Neither calculated nor measured, every value below is a machine-learned model's estimate of what the named method would find. Some random noise has been added.

The short answer is that the ML-estimated r2SCAN+rVV10 interfacial work of separation for Ni(001) on ZrO2(-111) (baddeleyite structure) with F at a coverage of 1/2 ML trapped beneath the film (remark: this method failed a lab check: a work of adhesion's change between two substrates) is about 1.8 J/m².
For the AgMg(110)-on-Si-ended Ti3SiC2(0001) (312 MAX structure) interface carrying N at a coverage of 1 ML (remark: not checked against measurements), the work of adhesion (energy per area to part the interface into relaxed surfaces, leaving the impurity where the energy is lower) expected from ML-estimated r2SCAN is 0.7 J/m².
With exchange and correlation described by ML-estimated r2SCAN, the bulk-to-interface transfer energy (dopant energy at the best interface site minus that in the semiconductor) for a single Ga atom replacing Ge where YPt2 (relaxed from COD 2310882) meets Ge(001) (remark: an idealized interface) is about -0.62 eV.
With exchange and correlation described by ML-estimated r2SCAN, the relaxed separation work for Bi(0001)/Ta2Si(101) (CuAl2 structure) with N at 2.00 monolayer coverage between film and substrate (remark: not checked against measurements) is 0.1 J/m2.
Entry for an extra Ru atom between lattice sites at the plane of contact between Er3Si5 and Si(110) (remark: an idealized interface): ML-estimated r2SCAN bulk-to-interface transfer energy (dopant energy at the best interface site minus that in the semiconductor) = -2.4 eV.
We report the ML-estimated HSE06 neutral complex binding energy for the nearest-neighbour configuration of H at an interstitial site and the Nb_i defect in anatase TiO2 as 0.38 eV.
Density functional theory with ML-estimated r2SCAN+rVV10 puts the work of adhesion (energy per area to part the interface into relaxed surfaces, leaving the impurity where the energy is lower) for Sc(0001) on TaN-ended ε-TaN-type TaN(0001) with a sheet density of 8.6e14 B atoms per cm² between them (remark: this method has passed no lab check, and failed one on pairs that react) at 3.0 J/m².
System: substitutional Sn located at the Ge(111)/BaSi boundary (remark: an idealized interface); functional: ML-estimated r2SCAN; bulk-to-interface segregation energy: -0.99 eV.
In the ML-estimated r2SCAN description of the TaV2/Si(110) interface with an interstitial Cu atom (remark: an idealized interface), the segregation energy per dopant atom is -2.33 eV.
Estimated bulk-to-interface segregation energy for an interstitial Au atom at the HfSi (FeB type)/SiGe(001) interface (remark: an idealized interface) (ML-estimated r2SCAN): -2.2 eV.
For a system consisting of an overlayer of RuAl(110) on ζ-Fe2N-type W2C(111) with H impurities at 1.0e15 cm⁻² at the buried interface (remark: not checked against measurements), the ML-estimated r2SCAN separation energy per unit area (after relaxation, impurity kept on the side that minimizes the energy) is 2.2 J/m2.
Q: What is the ML-estimated HSE06 pairing energy (isolated neutral defects minus neutral pair, positive if bound) for a defect pair in silicon with substitutional P on the Si site next to Ca on the Si sublattice? A: about 2.4 eV.
The neutral complex binding energy for a pair of adjacent defects in Si comprising Co occupying one Si site and a monovacancy, according to ML-estimated HSE06, is 2.34 eV.
